Estimates for ideal, clean interfaces

estimated r2SCAN+rVV10 predicts that a V(100)/ZnGeP2(110) stack (remark: this method failed a lab check: work of separation) has a work of interfacial separation of 3.7 J/m².